Machine-learning estimates, not calculations

At the ML-predicted r2SCAN+rVV10 level, SrTiN$_{2}$(001) (P4/nmm) covered by LiC(101) (Immm) shows an interfacial work of separation of 1.02 J m-2.

At the ML-predicted r2SCAN+rVV10 level, VH$_{2}$(110) (Fm$\bar{3}$m) covered by ZrB$_{12}$(110) (Fm$\bar{3}$m) shows an interfacial work of separation of 3.64 J m-2.

At the ML-predicted r2SCAN+rVV10 level, Ba$_{2}$ZnAs$_{2}$(010) (Ibam) covered by ZrGeO$_{4}$(112) (I4$_{1}$/a) shows an interfacial work of separation of 1.13 J m-2.

According to ML-predicted r2SCAN+rVV10, LaCuO$_{2}$(01$\bar{1}$2) (R$\bar{3}$m) covered by CuAu$_{3}$(100) (Pm$\bar{3}$m) (remark: this method failed a lab check: work of separation) has an interfacial work of separation of 1.22 J m-2.

According to ML-predicted r2SCAN+rVV10, P63/mmc Ti2AlC(0001) on C2/c LiTa3O8(110) (remark: this method failed a lab check: work of separation) has an interfacial work of separation of 2.49 J m-2.

According to ML-predicted r2SCAN+rVV10, GeS(100) (Pnma) covered by Ba$_{2}$PbO$_{4}$(001) (I4/mmm) has an interfacial work of separation of 0.92 J m-2.

At the ML-predicted r2SCAN+rVV10 level, Fm-3m Pd(100) on Fm-3m Pt(110) shows an interfacial work of separation of 3.58 J m-2.

At the ML-predicted r2SCAN+rVV10 level, P63/mmc Sm(0001) on Pmmn Ag3Sn(021) shows an interfacial work of separation of 2.31 J m-2.

According to ML-predicted r2SCAN+rVV10, RbErS$_{2}$(0001) (R$\bar{3}$m) covered by Cu(110) (Fm$\bar{3}$m) (remark: this method failed a lab check: work of separation) has an interfacial work of separation of 0.35 J m-2.

According to ML-predicted r2SCAN+rVV10, NbGe$_{2}$(10$\bar{1}$0) (P6$_{2}$22) covered by Ca(111) (Fm$\bar{3}$m) has an interfacial work of separation of 2.28 J m-2.

According to ML-predicted r2SCAN+rVV10, PdHg(101) (P4/mmm) covered by MoO$_{2}$(001) (P4$_{2}$/mnm) has an interfacial work of separation of 1.4 J m-2.

According to ML-predicted r2SCAN+rVV10, Ru(10$\bar{1}$0) (P6$_{3}$/mmc) covered by B$_{13}$C$_{2}$(01$\bar{1}$2) (R$\bar{3}$m) has an interfacial work of separation of 4.54 J m-2.

At the ML-predicted r2SCAN+rVV10 level, Ga$_{4}$GeO$_{8}$(20$\bar{1}$) (C2/m) covered by Bi(0001) (R$\bar{3}$m) (remark: this method failed a lab check: work of separation) shows an interfacial work of separation of 0.43 J m-2.

At the ML-predicted r2SCAN+rVV10 level, ZrMo$_{2}$(110) (Fd$\bar{3}$m) covered by V(100) (Im$\bar{3}$m) shows an interfacial work of separation of 4.88 J m-2.

At the ML-predicted r2SCAN+rVV10 level, P42/mnm RuO2(100) on Cmcm Hf3AlN(010) shows an interfacial work of separation of 5.73 J m-2.

At the ML-predicted r2SCAN+rVV10 level, R-3m Y2C(0001) on P4/mmm PdHg(111) shows an interfacial work of separation of 2.96 J m-2.